Predictions of a model fitted to DFT for real and hypothetical materials:

With ML-r2SCAN+rVV10, we obtain for CaGa2 (space group P4/mmm) a shear modulus of 39.9 GPa.
With ML-hybrid DFT (HSE06), we obtain for a Mg-for-Sc substitution (Mg_Sc) in scandium orthovanadate (space group I4₁/amd, #141) (remark: further charges may be stable) a donor level (+1/0) above Ev of 0.41 eV.
Calculations on Ga₁₄Sb₁₅Te₇₁ glass with an ML model of a learned potential yield a specific mass of 5.72 g/cc.
Calculations on a Ca (100)/monoclinic Al₂O₃ (100) Schottky contact with ML-r2SCAN+rVV10 with HSE06 band edges (remark: this method failed a lab check) yield an n-type Schottky barrier height of 1.01 eV.